# Properties predicted by machine learning for real and hypothetical materials (not first-principles results)

- SnCN₂ (Cm), at T = 300 K: ML-r²SCAN isotopically pure lattice thermal conductivity 3 W/m·K
- CoOBr (P4/nmm), Br diffusion via vacancies, path: the easiest: ML-r²SCAN+rVV10 on a learned potential's paths migration barrier Em 1.1 eV